Approximate values from a learned model for possibly hypothetical materials (not simulated directly):

Formula, Space group, System, Functional, Remark, Result
Na3AlAg2Sn3, Pnma, (101) surface, ML-r2SCAN, -, vacuum work function 3.2 eV
O12Sn3Sr4V, Fmmm, "neutral oxygen vacancy defect, O-rich", ML-r2SCAN, -, formation enthalpy 4.2 eV
FeSc, Pm-3m, -, "ML-r²SCAN, from the Fermi surface", -, mean plasma frequency 5.2 eV
CeP4Sr2Th, P2/m, -, ML-r²SCAN+rVV10, -, mh 0.8 mₑ
AgBi2FSe3, P2_1/m, -, ML-r2SCAN, without LO-TO splitting, ω_max(Γ) 252 1/cm
a-Ga11Sb10Se79, -, -, ML-r²SCAN+rVV10, a learned potential made the glass, Young's modulus (Y) 18 GPa
AsMgPSrZn, Cmc2_1, -, ML-r2SCAN, without LO-TO splitting, ω_max(Γ) 330 1/cm
AlF2IrSe2, P3m1, -, ML-r²SCAN and r²SCAN+rVV10, -, electronic dielectric constant 6.1
CaNiO2, P1, -, ML-HSE06, -, electronic dielectric constant 4.1
ScAl3 (100) [Pm-3m]/PtS (101) [P4_2/mmc] Schottky contact, -, -, ML-r²SCAN+rVV10 with HSE06 band edges, this method failed a lab check, n-type SBH 0.7 eV
monolayer α-In2Se3 (tetrahedral In down) on Ti(10-10), -, -, ML-r²SCAN+rVV10, -, unrelaxed W_sep 6.3 J/m2
GeIr2Mg2Pd2Sn, F-43m, -, ML-r2SCAN, -, Drude plasma frequency 5.9 eV
ErAs on AlN(10-10), -, -, ML-r²SCAN with HSE06 band edges, this method failed a lab check; 4f levels left out, n-type SBH 2.6 eV
a-Nb0.77Zr0.13Ca0.1O1.69N0.396, -, -, ML-r²SCAN+rVV10, a learned potential made the glass, energy of formation ΔEf -2.7 eV/atom
Li3Sb4Y3, I-43d, lithium vacancy defect, ML-HSE06, further charges may be stable, ε(0/-1) − Ev 0.0 eV
Sr2MgGe3P3, P-3, -, ML-PBEsol with spin–orbit coupling, -, electron-phonon resistivity at 300 K 66 uOhm cm
Ag2Cu2Li2NbSe8Ta, P-1, -, ML-DD-r²SCANH with spin-orbit coupling, -, estimated band gap Eg 2.2 eV
Bi8Hf3O24Zr3, P-1, -, ML-r2SCAN, -, modulus of rigidity 57 GPa
R-3m KBiS2(10-14) on R-3c NdAlO3(10-14), -, -, ML-r²SCAN+rVV10 with HSE06 band edges, 4f levels left out, barrier height for holes going from KBiS2 to NdAlO3 1.9 eV
GeMg2SnTe4, Pmn2_1, (010)-oriented surface, ML-r²SCAN+rVV10, -, IP 5.1 eV
C2La2Rh3, Cmmm, (132)-oriented surface, ML-RPBE, -, sulfur adsorption energy calculated with the RPBE functional -2.5 eV
F12Os2Ra, Im-3, -, ML-r²SCAN+rVV10, -, estimated band gap Eg 2.2 eV
Ba3Si2O7, P63/mmc, -, ML-r²SCAN and HSE06, -, static εr 12
chalcopyrite BeGeN2, -, -, ML-r2SCAN, -, mh 0.9 mₑ
BiDyK2Te4, P2/m, -, ML-r²SCAN+rVV10, -, effective mass of electrons 0.3 mₑ
"junction between In0.75Ga0.25As0.875P0.125 and Zn0.4375Cd0.4375Mg0.125Se, (001) orientation, at the in-plane lattice constant of InP", -, -, ML-HSE06 with spin–orbit coupling, this method failed a lab check, barrier height for electrons going from In0.75Ga0.25As0.875P0.125 to Zn0.4375Cd0.4375Mg0.125Se 0.4 eV
C2H7N11, P-1, "H_C + C_H antisite pair, charge: 0", ML-r2SCAN, -, swap energy ΔE_swap for two nearby atoms 0.9 eV
AsCo2Nb2, Cmmm, -, ML-r2SCAN, -, formation energy from the elements -0.3 eV/atom
"junction between GaAsSb (Sb content 50%) and MgSTe (Te content 37.5%), (110) orientation, at the in-plane lattice constant of CdS0.125Se0.875", -, -, ML-HSE06 with spin–orbit coupling, this method failed a lab check, barrier height for holes going from GaAs0.5Sb0.5 to MgS0.625Te0.375 1.5 eV
CaZn2As2 (10-11) [P-3m1]/ZnCN2 (110) [I-42d] junction, -, -, ML-r²SCAN+rVV10, this method failed a lab check, work of separation W_sep 0.5 J/m2
CoCsHgIr3Na4S9, R-3m, -, "ML-PBEsol+U, on the structure from r²SCAN", -, electronic dielectric constant 9
Cu2GaNO2, Cmc2_1, -, ML-r2SCAN, -, static εr 11